- AlFe/a-HfSiO4 interface: ML-r2SCAN (remark: a learned potential made the glass) work per unit area to separate the interface without relaxation 1.13 J m⁻²
- CaRu/a-Al2O3 interface, with 2 interfacial O atoms per nm²: ML-r2SCAN (remark: a learned potential made the glass) work per unit area to separate the interface without relaxation 2.44 J m⁻²
- Ni3Bi/a-ZrO2 interface: ML-r2SCAN (remark: a learned potential made the glass) work per unit area to separate the interface without relaxation 0.30 J m⁻²
- crystalline V/a-HfSiO4 interface: ML-r2SCAN (remark: a learned potential made the glass) work per unit area to separate the interface without relaxation 2.82 J m⁻²
- largely disordered NiZr/a-HfSiO4 interface: ML-r2SCAN (remark: a learned potential made the glass) work per unit area to separate the interface without relaxation 2.91 J m⁻²
- crystalline Ta3YN4 on amorphous Al2O3 with 2 O/nm² between them: ML-r2SCAN (remark: a learned potential made the glass) work per unit area to separate the interface without relaxation 2.44 J m⁻²
- crystalline W3LaC4 on amorphous HfSiO4 with 2 O/nm² between them: ML-r2SCAN (remark: a learned potential made the glass) work per unit area to separate the interface without relaxation 1.83 J m⁻²
- Ni3Tc/a-Al2O3 interface: ML-r2SCAN (remark: a learned potential made the glass) work per unit area to separate the interface without relaxation 1.54 J m⁻²
- Pt3Ta/a-SiO2 interface: ML-r2SCAN (remark: a learned potential made the glass) work per unit area to separate the interface without relaxation 0.63 J m⁻²
- Ni3Bi/a-Al2O3 interface: ML-r2SCAN (remark: a learned potential made the glass) work per unit area to separate the interface without relaxation 0.21 J m⁻²
- TcSb on amorphous Al2O3: ML-r2SCAN (remark: a learned potential made the glass) work per unit area to separate the interface without relaxation 0.16 J m⁻²
- crystalline MoNi/a-Al2O3 interface: ML-r2SCAN (remark: a learned potential made the glass) work per unit area to separate the interface without relaxation 2.27 J m⁻²
- Y3Al/a-ZrO2 interface: ML-r2SCAN (remark: a learned potential made the glass) work per unit area to separate the interface without relaxation 4.41 J m⁻²
- crystalline Pd3Ir/a-Al2O3 interface: ML-r2SCAN (remark: a learned potential made the glass) work per unit area to separate the interface without relaxation 1.11 J m⁻²
- CrTi/a-SiO2 interface: ML-r2SCAN (remark: a learned potential made the glass) work per unit area to separate the interface without relaxation 2.94 J m⁻²
- crystalline Zr3TaN4/a-HfO2 interface, with 4.5 interfacial O atoms per nm²: ML-r2SCAN (remark: a learned potential made the glass) work per unit area to separate the interface without relaxation 5.01 J m⁻²